Estimated by a model fitted to DFT

[ML-r²SCAN+rVV10] ZrNi3(10-10) on Si3Ge(210) [diamond structure (310)] (remark: this method failed a lab check: work of separation): ideal work of separation (W_sep) = 3.64 J m⁻²
[ML-r²SCAN+rVV10] Bi2O2Se(112) on Sr2Sn(101): ideal work of separation (W_sep) = 2.02 J m⁻²
[ML-r²SCAN+rVV10] LaGa2(10-11) on HfS3(001) (remark: this method failed a lab check: work of separation): ideal work of separation (W_sep) = 1.04 J m⁻²
[ML-r²SCAN+rVV10] Pm-3m CuAu3(110) on R-3m SrCN2(01-12) (remark: this method failed a lab check: work of separation): ideal work of separation (W_sep) = 1.18 J m⁻²
[ML-r²SCAN+rVV10] C2/m TaSb2(20-1) on P-6m2 MoP(0001): ideal work of separation (W_sep) = 3.36 J m⁻²
[ML-r²SCAN+rVV10] I4/mcm Co2B(211) on Pnma SnSe(100) (remark: this method failed a lab check: work of separation): ideal work of separation (W_sep) = 1.34 J m⁻²
[ML-r²SCAN+rVV10] GdAlO3(001) on BiGaO3(001): ideal work of separation (W_sep) = 1.73 J m⁻²
[ML-r²SCAN+rVV10] Nb(110) on Sb2Te3(0001) (remark: this method failed a lab check: work of separation): ideal work of separation (W_sep) = 2.38 J m⁻²
[ML-r²SCAN+rVV10] Cmcm ZrSi(010) on I-42d SiO2(100) (remark: this method failed a lab check: work of separation): ideal work of separation (W_sep) = 1.62 J m⁻²
[ML-r²SCAN+rVV10] Zr(10-11) on FeCo(110): ideal work of separation (W_sep) = 4.33 J m⁻²
[ML-r²SCAN+rVV10] Fd-3m HfMo2(100) on P63mc GaN(11-20) (remark: this method failed a lab check: work of separation): ideal work of separation (W_sep) = 3.6 J m⁻²
[ML-r²SCAN+rVV10] P-62m TaN(10-10) on P63/mmc Tl(10-10): ideal work of separation (W_sep) = 2.03 J m⁻²